We used a machine-learned model to estimate what the named method would give for every value below; these are not calculations or measurements. Some random noise has been added.

With estimated r2SCAN, the relaxed interfacial work of separation for C49-type TiSi2(010) coated with Al(111), with 1.4e15 atoms/cm² of B at the boundary (remark: not checked against measurements) is 2.1 J/m2.
The estimated r2SCAN work of separation (relaxed separated slabs minus the joined interface, per unit area, with the impurity on its preferred side) for an interface holding 0.38 ML of B between Ni(001) and Mg-ended KMgF3(001) (remark: not checked against measurements) is 0.43 J/m2.
Here the relaxed work of separation (impurity left on the energetically preferred surface) for the Mo(110)-on-V-ended SrVO3(001) interface carrying N at a coverage of 2/3 ML (remark: not checked against measurements) is given by estimated r2SCAN as 0.87 J/m2.
Using estimated r2SCAN+rVV10, we find that the relaxed film-substrate work of separation for AgMg(110) bonded to W2B(101) with 1.3e15 C atoms per square centimetre in between (remark: this method has passed no lab check, and failed one on pairs that react) is about 1.8 J/m2.
For V(110) deposited over N at 0.44 monolayer coverage on LaInO3(100) (remark: this method failed a lab check: a work of adhesion's change between two substrates), estimated r2SCAN+rVV10 gives the relaxed work of separation as 2.0 J/m2.
Estimated r2SCAN predicts the relaxed separation work for the Ta(110)/AlF3(10-10) boundary decorated with P at 5.0 atoms per nm² (remark: not checked against measurements) to be 0.3 J/m2.
The estimated r2SCAN result for the work of separation after relaxation of an overlayer of Au(111) on KCl(001) with 11.1 atoms of C per square nanometre at the buried interface (remark: not checked against measurements) is 0.15 J/m2.
